Estimated by a model fitted to DFT

| crystal | space group | case | theory | remark | result |
|---|---|---|---|---|---|
| ferroelectric orthorhombic HfO2 | - | Mo on Hf's site next to Te on O's site | ML-predicted HSE06 | shallow levels aren't counted | ε(+6/+4) − E_V 0.79 eV |
| SiC | F-43m | interstitial P atom in charge state -1, 3C | surrogate r2SCAN | - | rate-limiting migration barrier 1.55 eV |